PtRh2S4 (space group C2/m, no. 12), (11-2) facet / ML-DFT-r2SCAN / surface energy per unit area 0.66 J m-2
Sr8O7 (space group Fm-3m), (311) surface / ML-r²SCAN+rVV10 / surface energy per unit area 0.71 J m-2